Estimates, from a fitted model

Columns: ML-estimated low-frequency dielectric constant; ML-estimated thermal conductivity [W m⁻¹ K⁻¹]; ML-estimated formation enthalpy [eV/atom]
Cl6 Se1 is 5.1, 1.25, -0.31
Cl2 Mo1 O2 is 6.3, 2.12, -1.5
Ba6Bi5Sb3I2O20 is 18, 1.00, -2.1
Rb2TeO4 (P-3m1) is 7.0, 1.58, -1.6
HfCl4O12 is 7.4, 1.92, -0.54
KAgMoO4 is 7.7, 1.01, -1.7
Ba1 Fe2 P2 Se7 is 12, 1.63, -0.66
Ag1 Ge1 N1 is 12, 5.4, 0.17